Surrogate-model predictions

Diffusion of interstitial boron in lanthanum aluminate (LaAlO3) (R-3c, No. 167) (rhombohedral, singly negative) was studied in estimated DFT-HSE06, where its migration barrier equals 1.77 eV.
Within surrogate DFT-HSE06, La on Hf's site next to P on O's site in HfSiO4 (I41/amd) is found to have a binding energy (positive if they attract) (La_Hf(-1) + P_O(+1) → La_Hf–P_O(0)) of 0.67 eV.
Within surrogate DFT-HSE06, the V_Ga-Hf_Ga associate in hexagonal gallium nitride is found to have a binding energy (positive if they attract) (Hf_Ga(+1) + v_Ga(0) → Hf_Ga–v_Ga(+1)) of 0.41 eV.
Ga on Si's site next to O on Ge's site in zinc-blende SiGe (F-43m) (an ordered alloy) was studied in estimated DFT-HSE06, where its binding energy (positive if they attract) (between neutral defects) equals 1.51 eV.
Within ML-DFT-HSE06, the Mg_Ga-Ag_Ga associate in zincblende gallium phosphide (F-43m, No. 216) is found to have a binding energy (positive if they attract) (Ag_Ga(-2) + Mg_Ga(-1) → Ag_Ga–Mg_Ga(-3)) of -0.64 eV.
Within ML-predicted DFT-r2SCAN, diffusion of interstitial boron in tungsten diselenide (WSe2) (P63/mmc, No. 194) (bulk 2H, singly positive) is found to have a migration barrier of 1.11 eV.
Within ML-estimated DFT-HSE06, the Sc_Ti-Be_Sr associate in tetragonal strontium titanate (I4/mcm, No. 140) is found to have a binding energy (positive if they attract) (Be_Sr(+1) + Sc_Ti(-1) → Be_Sr–Sc_Ti(0)) of 0.17 eV.
The H_i-S_O associate in monoclinic zirconia (P21/c, No. 14) was studied in estimated DFT-HSE06, where its binding energy (positive if they attract) (between neutral defects) equals 0.34 eV.
Within ML-predicted DFT-HSE06, the N_i-Ag_Si associate in diamond cubic silicon (Fd-3m, No. 227) (remark: shallow levels aren't counted) is found to have a transition level above valence band (+1/0) of 0.21 eV.
Within estimated DFT-HSE06, a vacancy of N next to interstitial H in Si2N2O (Cmc21) is found to have a binding energy (positive if they attract) (Fermi level at the valence band's top) of -0.53 eV.
Within ML-estimated DFT-HSE06, Ta migration by the interstitial mechanism in ZrSiO4 (I41/amd) (zircon-type, charge +2) is found to have a migration barrier of 0.56 eV.
Within ML-DFT-HSE06, the F_i-Sc_C associate in cubic diamond (carbon) is found to have a binding energy (positive if they attract) (Sc_C(+1) + F_i(-1) → Sc_C–F_i(0)) of 3.25 eV.
Within ML-estimated DFT-HSE06, the P_O-In_Mg associate in magnesium oxide (MgO) (Fm-3m, No. 225) is found to have a binding energy (positive if they attract) (In_Mg(0) + P_O(-1) → In_Mg–P_O(-1)) of 0.65 eV.
Within ML-predicted DFT-HSE06, Be on Ce's site next to interstitial Li in ceria (CeO2) (Fm-3m) is found to have a binding energy (positive if they attract) (Be_Ce(+1) + Li_i(+1) → Be_Ce–Li_i(+2)) of 0.87 eV.
Within ML-estimated DFT-HSE06, the Cr_i-I_Te associate in sphalerite-type cadmium telluride is found to have a binding energy (positive if they attract) (between neutral defects) of 0.23 eV.
Within estimated DFT-HSE06, the P_Al-Ga_Al associate in α-alumina (remark: shallow levels aren't counted) is found to have a transition level above valence band (-2/-4) of 7.36 eV.
Within ML-DFT-HSE06, Si on In's site next to interstitial C in bixbyite In2O3 (Ia-3) is found to have a binding energy (positive if they attract) (Si_In(+1) + C_i(0) → Si_In–C_i(+1)) of 1.61 eV.
Within estimated DFT-HSE06, the Zr_Ca-Zr_Ca associate in calcium fluoride (CaF2) (Fm-3m, No. 225) (remark: shallow levels aren't counted) is found to have a transition level above valence band (0/-1) of 8.87 eV.
Within ML-estimated DFT-HSE06, the Ti_Si-Ta_Si associate in beta-silicon nitride (P63/m, No. 176) is found to have a binding energy (positive if they attract) (Ta_Si(+1) + Ti_Si(-1) → Ta_Si–Ti_Si(0)) of 1.05 eV.
Within ML-estimated DFT-HSE06, the Zn_i-Li_Zn associate in wurtzite zinc oxide (P63mc, No. 186) is found to have a binding energy (positive if they attract) (Fermi level at the valence band's top) of 2.18 eV.
The Ni_i-Na_i associate in zincblende gallium arsenide was studied in ML-predicted DFT-HSE06, where its binding energy (positive if they attract) (Na_i(+1) + Ni_i(0) → Na_i–Ni_i(+1)) equals 0.12 eV.
V_Hf-mediated Y_Hf diffusion in hafnium oxide (HfO2) (P21/c, No. 14) (monoclinic, net charge -5) was studied in estimated DFT-r2SCAN, where its migration barrier equals 2.75 eV.
Within estimated DFT-HSE06, the Se_N-O_N associate in wurtzite aluminum nitride (remark: shallow levels aren't counted) is found to have a transition level above valence band (+2/0) of 4.29 eV.
Within estimated DFT-HSE06, the V_C-Nb_Si associate in 4H-silicon carbide (P63mc, No. 186) is found to have a binding energy (positive if they attract) (Nb_Si(+1) + v_C(+2) → Nb_Si–v_C(+3)) of -0.21 eV.
N on O's site next to Na on In's site in InGaZnO4 (P2/m) (an ordered alloy) was studied in surrogate DFT-HSE06, where its binding energy (positive if they attract) (N_O(+4) + Na_In(-2) → N_O–Na_In(+2)) equals 3.38 eV.
Within surrogate DFT-HSE06, the Sc_i-In_Sc associate in C-type scandium oxide (remark: shallow levels aren't counted) is found to have a transition level above valence band (+1/0) of 5.05 eV.
The Sc_Mo-Nb_Mo associate in 2H-molybdenum disulfide (P63/mmc, No. 194) was studied in estimated DFT-HSE06, where its binding energy (positive if they attract) (Nb_Mo(-1) + Sc_Mo(-2) → Nb_Mo–Sc_Mo(-3)) equals -0.94 eV.
Within estimated DFT-HSE06, the Ti_Zr-Re_Zr associate in HZO (HfZrO4) (Pc, No. 7) (long-range-ordered alloy) (remark: shallow levels aren't counted) is found to have a transition level above valence band (+4/+3) of 0.11 eV.
Within ML-estimated DFT-HSE06, the Sr_Ga-Ba_Ga associate in monoclinic gallium oxide is found to have a binding energy (positive if they attract) (between neutral defects) of 1.11 eV.
Within estimated DFT-HSE06, the Mg_Zn-Al_Zn associate in cubic zinc selenide is found to have a binding energy (positive if they attract) (Al_Zn(+1) + Mg_Zn(0) → Al_Zn–Mg_Zn(+1)) of 0.07 eV.
V_Ta-mediated In_Ta diffusion in tantalum carbide (TaC) (Fm-3m, No. 225) (rock-salt) was studied in ML-estimated DFT-r2SCAN, where its migration barrier equals 4.97 eV.
Within ML-predicted DFT-HSE06, interstitial F next to interstitial Ni in rutile GeO2 (P42/mnm) (remark: shallow levels aren't counted) is found to have a transition level above valence band (+2/+1) of 0.26 eV.